Values estimated by a neural network for real and hypothetical materials.

formula	symmetry	case	method	remark	result
SnInHfGaOx glass (Sn:In:Hf:Ga = 36:30:18:16)	-	-	ML-r2SCAN+rVV10	a learned potential made the glass	elastic modulus 124 GPa
ZrB12(100)/Y3TaO7(010)	-	-	ML-r2SCAN+rVV10	this method failed a lab check	work of separation (WoS) 1.59 J m-2
amorphous As22Ta11S48Te19	-	-	ML-HSE	a learned potential made the glass	predicted bandgap without tail states 1.90 eV
ZrGe2(010) on a MgO2H2(0001) substrate	-	-	ML-r2SCAN+rVV10 with HSE06 band edges	this method failed a lab check	Schottky barrier to the conduction band 1.46 eV
LaZn9Ga3Co10	I4mm, no. 107	-	ML-r²SCAN	-	elastic shear modulus 58 GPa
In2GeSe	I-42d, no. 122	carriers: electrons	ML-HSE06 with spin-orbit coupling where it matters, over all directions	-	me* 0.051 m_0
BaRu2O6	P-31m, no. 162	interstitial Ba (Ba_{i}) diffusion, ion charge: 2, path: the easiest	ML-HSE06 on a learned potential's paths	-	migration barrier 0.74 eV
K4Ba3Th2Tl2S10	P212121	-	ML-r²SCAN	-	predicted energy band gap 2.21 eV
Sr4ZnGa2(0001)	R-3m, no. 166	-	ML-r²SCAN	-	work function 2.39 eV
Ti2InN(0001) on a HfO2(010) (Pbca) substrate	-	-	ML-r2SCAN+rVV10 with HSE06 band edges	this method failed a lab check	Schottky barrier to the conduction band 1.00 eV
MoN	P63mc	(20-21) surface	ML-r²SCAN	-	surface formation energy 2.35 J m-2
PrZr2Rh	Immm, no. 71	-	ML-r²SCAN	4f levels left out	predicted energy band gap 0.00 eV
BSiPOx glass (B:Si:P = 51:44:5)	-	-	ML-r2SCAN+rVV10	a learned potential made the glass	density 2.05 g/cc
CdZnO2	P3m1	-	ML-r²SCAN	without LO-TO splitting	highest optical phonon frequency at Γ 520 1/cm
Nb3Ge(100) on a SeO2(100) substrate	-	-	ML-r2SCAN+rVV10 with HSE06 band edges	this method failed a lab check	Schottky barrier to the conduction band 2.18 eV
P-3m1 TiTe2(0001) on P-3m1 CaZn2As2(0001)	-	-	ML-r2SCAN+rVV10 with HSE06 band edges	this method failed a lab check	Schottky barrier to the conduction band 1.38 eV
Sb (elemental antimony)	R-3m, no. 166	dilute-limit Te incorporation	ML-r2SCAN+rVV10	-	enthalpy of dissolution of the solute from its elemental form -0.04 eV
Ca3NdIr2Se9	P63/mmc	neutral Ca vacancy, Ca-rich	ML-r²SCAN	-	ΔEf 5.20 eV
P213 ZrOS(110) on Cmce Bi2TeO6(010)	-	-	ML-r2SCAN+rVV10	this method failed a lab check	work of separation (WoS) 1.63 J m-2
YBeSiBO6	P-1, no. 2	-	ML-r²SCAN	-	ε∞ (r2SCAN) 3.24
KHoLuTlSe4	R-3m, no. 166	-	ML-r2SCAN+rVV10	-	elastic shear modulus 27.7 GPa
Pb3ZrF10	Cmcm	-	ML-r2SCAN+rVV10	-	predicted energy band gap 5.21 eV
K16Li3U12AgS48	P-1, no. 2	-	ML-r²SCAN	-	hole effective mass 7.6 m_0
RbK(NH2)2	Pm, no. 6	-	ML-HSE06+D3	-	predicted energy band gap 3.50 eV
Rb2PdAuBi2	P-6m2, no. 187	-	ML-r2SCAN+rVV10	-	incompressibility 31.6 GPa
K3BP2	R-3c, no. 167	-	ML-r²SCAN	-	hole effective mass 2.76 m_0
CaGeO3	C2/c	Al on Ge's site	ML-r2SCAN with HSE06 band edges	further charges may be stable	(0/-1) defect level above the top of the valence band 1.35 eV
Sc2S3(001)/Na3P(0001) heterojunction	-	-	ML-r2SCAN+rVV10 with HSE06 band edges	-	valence-band offset (film minus the substrate) -1.11 eV
amorphous Ge19S66Te15	-	-	ML-r2SCAN+rVV10	a learned potential made the glass	energy of formation -0.11 eV per atom
Li2NaAgCl4	Imma, no. 74	-	ML-HSE	-	predicted energy band gap 4.67 eV
monolayer SnSe on RuO2(110)	-	-	ML-r2SCAN+rVV10	-	unrelaxed W_sep 1.81 J m-2
LaMg5Ga2(2 0 1)	C2/m, no. 12	-	ML-r²SCAN	-	surface formation energy 0.85 J m-2